O2 Pt2 Zr1 (space group P4/mbm); ML-r2SCAN (remark: probably metallic, and in good metals electrons carry most of the heat); minimum lattice contribution to the thermal conductivity 0.9 W/mK
La2Pt3Zn4In (space group P-4m2); ML-r2SCAN (remark: probably metallic, and in good metals electrons carry most of the heat); minimum lattice contribution to the thermal conductivity 0.50 W/mK
Ga3 Sb9 Te5 Ti10 (space group Cm); ML-r2SCAN (remark: probably metallic, and in good metals electrons carry most of the heat); minimum lattice contribution to the thermal conductivity 0.71 W/mK
TaNb2AlV4 (space group P3m1); ML-r2SCAN (remark: probably metallic, and in good metals electrons carry most of the heat); minimum lattice contribution to the thermal conductivity 0.9 W/mK
FeZr3S6 (space group R-3); ML-r2SCAN (remark: probably metallic, and in good metals electrons carry most of the heat); minimum lattice contribution to the thermal conductivity 0.8 W/mK
Cd1 F12 Fr2 Zn3 (space group R-3m); ML-r2SCAN (remark: probably metallic, and in good metals electrons carry most of the heat); minimum lattice contribution to the thermal conductivity 0.73 W/mK
Ni5 Se8 (space group F-43m); ML-r2SCAN (remark: probably metallic, and in good metals electrons carry most of the heat); minimum lattice contribution to the thermal conductivity 0.65 W/mK
Ga2 Rh3 Zn1 (space group P4/mmm); ML-r2SCAN (remark: probably metallic, and in good metals electrons carry most of the heat); minimum lattice contribution to the thermal conductivity 1.1 W/mK